Surrogate-model predictions for possibly hypothetical materials (not calculations):

formula & theory & remark & ΔE$_c$ (Sr$_{0.5}$Pb$_{0.5}$SnO$_3$ relative to SrZr$_{0.5}$Hf$_{0.5}$O$_3$) [eV] \\
\hline
SrZr0.5Hf0.5O3/Sr0.5Pb0.5SnO3 on BaZrO3(001) & an ML model of a dielectric-dependent hybrid + SOC & this method failed a lab check & -2.3 \\